ML-r²SCAN+U predicts that Cd2NiCoSi4O12 [C2] (at 300 K) has an isotopically pure κph of 5.3 W/(m·K).
ML-r²SCAN+rVV10 with HSE06 band edges predicts that C_P in triclinic P2S3 [P-1, No. 2] (remark: further charges may be stable) has a trap level Et − Ev (−1/0) of 1.16 eV.
ML-r²SCAN+rVV10 with HSE06 band edges predicts that Li_Cd in orthorhombic ordered Hg0.75Cd0.25S [Pmn21, No. 31] (in the growth regime where the defect forms most readily) (remark: further charges may be stable) has a formation energy with the Fermi level at midgap of 0.42 eV.
ML-r²SCAN+rVV10 with HSE06 band edges predicts that Pnma Ca2Si(100) on R-3 BaSnF6(11-20) has a VBO (Ca2Si relative to BaSnF6) of 6.99 eV.
ML-r2SCAN meta-GGA predicts that tetragonal CuAlGeSiP4 [I-4, No. 82] has an incompressibility of 96 GPa.
ML-RPBE predicts that the (0001) surface of ScFeRh2 [R-3m] has a S adsorption energy (RPBE) of -2.25 eV.
ML-HSE06 hybrid DFT gives Y_Sr in trigonal SrGeTeO6 [P312, No. 149] (remark: further charges may be stable) a trap level Et − Ev (0/+1) of 4.55 eV.
ML-r²SCAN+rVV10 gives tetragonal La2Y9Bi3Se8 [I4mm, No. 107] a predicted bandgap energy of 0.00 eV.